Estimates, from a fitted model

# ML-estimated lattice thermal conductivity [W/(m K)]; ML-estimated room-temperature thermal conductivity [W/(m K)]; ML-estimated mean atomic volume [Å³]
Zn5Sn2As6 | 3.35 2.38 22.6
cubic CSb₂Te (Im3̄, cubic) | 2.07 2.67 25.4
Ce₃Sb₅Yb | 1.65 1.05 29.1
LaCuSb (lanthanum copper antimonide) | 3.25 2.29 24.8
TbS3 | 3.90 3.15 20.9
BeTlSb (beryllium thallium antimonide) | 3.04 4.17 23.4
IrNiSb₆ | 3.41 3.69 24.1
FeV₃S₄ (iron vanadium sulfide) | 7.6 3.64 14.73
GeRb₂Te₄Zn | 0.60 0.71 34.5
Sn1.01Te0.94P0.06 | 1.68 2.28 31.3
GdFe₄As₁₂ (gadolinium iron arsenide) | 3.49 3.26 16.81
intermetallic Zr₃Sn₃Pd₉Pb₂ | 1.19 6.7 17.92
Ti₀.₈₂₃₆Zr₀.₀₄₃₃PFe₁.₄₆₃ | 11.4 7.5 12.07
SrPPd₁.₁₈Pt₁.₈₂ | 2.23 14.0 18.14
MgNi₂Sb₂Zr | 3.48 3.43 18.51
Ce₀.₉₁Sc₀.₂Fe₃.₈S₁₁.₉₇ (cerium scandium iron sulfide) | 6.7 4.85 17.59
SeSiY₂ | 6.9 13.4 24.0
Cu₈P₆Si | 1.67 18.8 14.06
CrGeP₃ | 9.4 6.4 16.60
EuPd₂O₁.₉Ge₀.₁ | 3.03 2.21 14.30
RbZrSe₂ (rubidium zirconium selenide) | 2.64 8.0 26.6
GePPd₂ | 2.19 16.1 15.29
AgSbSe₃Zn | 0.59 0.458 24.5
La₃Cu₃Sb₄ (lanthanum copper antimonide) | 2.08 2.14 24.1
cubic intermetallic ErCoNi₄ (F4̄3m, cubic) | 7.5 31.9 13.36
Ba₀.₈₈₃₂Ca₀.₀₃₆₈Fe₄Sb₁₂.₀₄ (barium calcium iron antimonide) | 1.89 1.93 23.0
hexagonal P₅Pb₃ (P6₃/mcm, hexagonal) | 1.83 4.23 23.3
ZrCo₀.₉₆Ir₀.₀₄Sb (zirconium cobalt iridium antimonide) | 12.3 14.9 18.56
intermetallic Cs₂In₂Pt | 0.68 4.33 37.7
Co₂ZnSe₄ (cobalt zinc selenide) | 9.5 3.15 18.43
CoP₂.₁As₀.₉ | 24.3 18.5 14.89
Dy₀.₈₉Fe₄Sb₁₁.₉₉As₀.₀₃ | 1.22 1.45 22.2